# Output of a DFT surrogate for real and hypothetical materials

ML-r2SCAN with hybrid band edges run on amorphous Lu0.6Ta0.4O1.9 on a SiGe substrate (remark: a learned potential made the glass; this method failed a lab check) finished: conduction band offset (CBO, Lu0.6Ta0.4O1.9 relative to SiGe) = 1.83 eV
ML-r²SCAN run on Fe in Cu at 750 K finished: grain boundary segregation free energy = -0.14 eV
ML-r²SCAN run on Mo3Ru/amorphous SiO2 (remark: a learned potential made the glass; this method failed a lab check) finished: effective workfunction Φ_eff = 4.10 eV
ML-HSE run on In2Zn(H2P2O7)2·2H2O (No. 2) finished: predicted E_gap = 5.67 eV
an ML model of a dielectric-dependent hybrid + SOC run on PbHfO3/SrHfO3 on BaSnO3(001) (remark: this method failed a lab check) finished: valence band offset of PbHfO3 with respect to SrHfO3 = 1.19 eV
ML-r2SCAN with hybrid band edges run on amorphous Ga0.6Al0.4O1.5 on an InP substrate (remark: a learned potential made the glass; this method failed a lab check) finished: conduction band offset (CBO, Ga0.6Al0.4O1.5 relative to InP) = 1.21 eV
ML-r²SCAN run on Eu2GeS4 (No. 2), (010) slab, from the bulk band edges finished: IP = 3.49 eV
ML-r2SCAN and r2SCAN+rVV10 run on CsTbCdTe3 (No. 63) finished: εs = 11.8
ML-r²SCAN run on Rh2SnBi (No. 26) finished: plasma energy = 3.60 eV
ML-r2SCAN+rVV10 run on HgZn3Te4 (No. 31) finished: isotope-pure κph at T = 300 K, averaged over directions (BTE, r2SCAN) = 2.69 W/m·K
ML-r²SCAN run on Be2AlP5 (No. 82) finished: formation energy from the elements = -0.40 eV per atom
ML-r²SCAN run on La5Ni2Bi (No. 140) finished: formation energy from the elements = -0.46 eV per atom